formula  space group  case  method  remark  result
BaAc5Se8  I-4  -  ML-r2SCAN+rVV10  -  predicted energy gap 0.00 eV
Ti2Au5As2  P21/m  (212) surface  an ML model of the study of adsorption in HSE06+D4 (starting from r2SCAN's structures)  -  E_ads(S) from HSE06+D4 -1.67 eV
Sr₈Zn₂In intermetallic  C2/m  -  ML-DFT-r2SCAN  -  intrinsic resistivity at 300 K 96 micro-ohm cm
SiGeTaOx glass (Si:Ge:Ta = 77:19:4)  -  -  ML-DFT-r2SCAN  a learned potential made the glass  low-frequency dielectric constant 4.37
YB₂–β-Ga₂O₃(001) interface  -  -  ML-DFT-r2SCAN  -  interface energy -2.38 J/m2
CaBr₂·6H₂O  P321  H monovacancy  ML-r2SCAN+rVV10 with HSE06 band edges  further charges may be stable  (−/0) thermodynamic transition level above the valence band edge 1.29 eV
WCu₂Na₂Ba₄F₁₉  P1̄  -  ML-r2SCAN+U+rVV10  -  predicted energy gap 1.32 eV
BaTiO₃/K₀.₅Ag₀.₅Ta₀.₅Nb₀.₅O₃ heterojunction, strained to SrTiO₃ (001)  -  -  an ML model of a dielectric-dependent hybrid+SOC  this method failed a lab check  ΔEv (first layer relative to the second layer) -0.01 eV
titanium vanadium nitride TiVN₂  P3m1  (112̄0) surface  ML-DFT-r2SCAN  -  work function Φ 3.51 eV
Si₀.₆₁Ge₀.₂Sc₀.₁₉Ox glass  -  -  ML-r2SCAN+rVV10  a learned potential made the glass  energy of formation -2.83 eV per atom
Sn–As–Te–S glass (4 at.% Sn, 67 at.% As, 17 at.% Te and 12 at.% S)  -  -  ML-DFT-r2SCAN  a learned potential made the glass  low-frequency dielectric constant 20.2
strontium gallium aluminum selenide Sr₂GaAlSe₅  Cmc2₁  Rh dopant on an Al site  ML-DFT-HSE06  further charges may be stable  (−/0) thermodynamic transition level above the valence band edge 1.31 eV